Surrogate-model predictions

Fm-3m YH2(110) on Fm-3m Cu(100) | surrogate r²SCAN+rVV10 | work of separation 1.95 J/m²
fcc Ag(110)/tetragonal Cu2CdSiTe4(110) | surrogate r²SCAN+rVV10 (remark: this method failed a lab check: work of separation) | work of separation 1.17 J/m²
hexagonal Pd2Si(11-21)/δ-Ni2Si(001) | surrogate r²SCAN+rVV10 | work of separation 3.17 J/m²
orthorhombic LaRh(001)/cubic RuS2(100) | surrogate r²SCAN+rVV10 (remark: this method failed a lab check: work of separation) | work of separation 2.07 J/m²
P63/mmc Ti2GaC(0001) on R-3c LaAlO3(11-20) | surrogate r²SCAN+rVV10 (remark: this method failed a lab check: work of separation) | work of separation 2.51 J/m²
Al3Sc(111) on a N-terminated Ta2N(11−21) substrate | surrogate r²SCAN+rVV10 (remark: this method has passed no lab check, and failed one on pairs that react) | work of separation 2.39 J/m²
orthorhombic CaBr2(110)/cubic BP(110) | surrogate r²SCAN+rVV10 | work of separation 0.34 J/m²
orthorhombic Sr2Si(001)/tetragonal Ca3BN3(110) | surrogate r²SCAN+rVV10 | work of separation 1.13 J/m²
rhombohedral Sb2Te2Se(0001)/rhombohedral B(10-11) | surrogate r²SCAN+rVV10 | work of separation 1.7 J/m²
hexagonal ScB2(0001)/hexagonal TaB2(10-11) | surrogate r²SCAN+rVV10 | work of separation 3.97 J/m²
P63/mmc C(0001) on Im-3m K(111) | surrogate r²SCAN+rVV10 | work of separation 0.5 J/m²
Pbam PbZrO3(001) on I4/mmm Ba2PbO4(001) | surrogate r²SCAN+rVV10 | work of separation 2.68 J/m²
Fm-3m Pt(100) on I4/mcm CuAl2(211) | surrogate r²SCAN+rVV10 | work of separation 5.08 J/m²
hexagonal Y5Ge3(0001)/bcc V(111) | surrogate r²SCAN+rVV10 | work of separation 2.87 J/m²
cubic Cu3TaSe4(100)/cubic C(100) | surrogate r²SCAN+rVV10 | work of separation 1.25 J/m²
hexagonal MnAs(10-10)/B2 HoMg(100) | surrogate r²SCAN+rVV10 | work of separation 2.66 J/m²
I4/mmm La2BiO2(103) on P63/mmc Ru(10-10) | surrogate r²SCAN+rVV10 | work of separation 2.18 J/m²
Pm-3m LaCd(110) on F-43m ZnTe(110) | surrogate r²SCAN+rVV10 (remark: this method failed a lab check: work of separation) | work of separation 1.23 J/m²
orthorhombic SrNbO3(100)/cubic ScSe(100) | surrogate r²SCAN+rVV10 | work of separation 1.01 J/m²
rock-salt PaAs(100)/orthorhombic Sb2Se3(100) | surrogate r²SCAN+rVV10 (remark: this method failed a lab check: work of separation) | work of separation 0.83 J/m²
tetragonal NbTe4(110)/orthorhombic Ca2Si(100) | surrogate r²SCAN+rVV10 (remark: this method failed a lab check: work of separation) | work of separation 1.53 J/m²
scheelite-type CaZnF4(001)/tetragonal ZnGeP2(100) | surrogate r²SCAN+rVV10 | work of separation 0.87 J/m²
tetragonal AgInSe2(101)/rhombohedral GeTe(11-20) | surrogate r²SCAN+rVV10 | work of separation 0.4 J/m²
cubic HfN(100)/cubic TiW(111) [bcc (111)] | surrogate r²SCAN+rVV10 | work of separation 3.63 J/m²
cubic V3Sb(111)/hcp Tl(0001) | surrogate r²SCAN+rVV10 | work of separation 2 J/m²
cubic TmAu(100)/orthorhombic Sr2Si(100) | surrogate r²SCAN+rVV10 (remark: this method failed a lab check: work of separation) | work of separation 1.62 J/m²
I41/amd Sn(110) on I4/mcm W5Si3(101) | surrogate r²SCAN+rVV10 | work of separation 2.31 J/m²
TaN(10-11) [P-62m]/tetragonal ScVO4(100) | surrogate r²SCAN+rVV10 (remark: this method failed a lab check: work of separation) | work of separation 1.75 J/m²
P-3m1 Ge2As2Te5(0001) on R-3m RbSmS2(0001) | surrogate r²SCAN+rVV10 | work of separation 0.29 J/m²
Zr(0001) on a rutile-structured GeO2(101) substrate | surrogate r²SCAN+rVV10 (remark: this method failed a lab check: a work of adhesion's change between two substrates) | work of separation 5.88 J/m²
I4/mmm MoSi2(101) on I-42d CuPN2(100) | surrogate r²SCAN+rVV10 (remark: this method failed a lab check: work of separation) | work of separation 2.92 J/m²
Pm-3m TiRe(111) on F-43m InP(111)B | surrogate r²SCAN+rVV10 (remark: this method failed a lab check: work of separation) | work of separation 4.85 J/m²